crystal	symmetry	system	functional	result
TiIr on InGaP2(001)	-	-	ML-r2SCAN	interface energy 0.41 J/m²
LiAg3	P6/mmm	-	ML-r2SCAN	shear modulus 23.7 GPa
monoclinic AgGaSe2(010) surface	C2/c	from the bulk band edges	ML-r2SCAN+rVV10	ionization energy 5.53 eV
tetragonal AlNbO4	I4_1md	-	ML-LDA	bulk modulus 236 GPa